Learned estimates of DFT results for materials that may not exist (not first-principles results).

According to ML-r²SCAN+rVV10 with HSE06 band edges, TaMoN(001) deposited on LiCl(100) (remark: this method failed a lab check) has a hole barrier height of 5.28 eV.
According to ML-r²SCAN+rVV10 with HSE06 band edges, LaMg(110) deposited on Al4CO4(110) (remark: this method failed a lab check) has a hole barrier height of 3.55 eV.